Approximate values from a learned model for possibly hypothetical materials:

| Compound | Space group | Method | Predicted band gap [eV] |
|---|---|---|---|
| Ba3NbAs4 | P-1 | ML-r2SCAN+rVV10 | 0.08 |